Predictions of a model fitted to DFT for possibly hypothetical materials (not simulated directly):

When amorphous Si83Al17 oxynitride with 29% N is calculated with ML-r²SCAN (remark: a learned potential made the glass), the estimated gap with tail states is 3.91 eV.

We ran ML-HSE on a Te-on-Hg antisite defect (Te_Hg) in ordered Hg₀.₈₇₅Zn₀.₁₂₅Te [F-43m] (remark: further charges may be stable) and found that its (+/0) defect level above the top of the valence band is 0.17 eV.

We ran ML-r²SCAN on PO₂ [Pmn2₁] (remark: without LO-TO splitting) and found that its highest phonon wavenumber at q = 0 (without LO–TO splitting) is 1306 cm⁻¹.

We ran ML-r²SCAN on Mg16MnInSn2 [R-3m] and found that its bulk elastic modulus is 44.1 GPa.

We ran ML-r²SCAN+rVV10 on the Se–Cd antisite pair in CsTbCdSe₃ [Cmcm] (charge: 0) and found that its site-exchange energy for two neighboring atoms is 3.76 eV.

When Mg₂₀Al₁₁SiC₆ [Cm] is calculated with ML-r²SCAN, the intraband plasma frequency is 2.96 eV.

When the In₀.₅Al₀.₅As₀.₇₅Sb₀.₂₅/In₀.₈₇₅Ga₀.₁₂₅As₀.₈₇₅Sb₀.₁₂₅ interface, strained to InAs (001) is calculated with ML-HSE06 with spin–orbit coupling (remark: this method failed a lab check), the valence band offset ΔEv (positive if lower in the second layer) is -0.09 eV.

When CaNi₂(SO₄)₃ [P6₃/m] is calculated with ML-r²SCAN, the hole effective mass mh* is 8.2 m₀.